Rough figures, taken from calculations and perturbed at random

formula  symmetry  system  method  charge transition level (0/-1) below the conduction band minimum [eV]
wurtzite GaN  P63mc  Al_Ga-Be_Ga complex  approximate HSE06  2.28